compound  functional  remark  formation energy [eV atom⁻¹]
a-Si16.9Sc11Mg9.7Sr4.6O44.5N13.3  ML-DFT (r2SCAN)  a learned potential made the glass  -2.72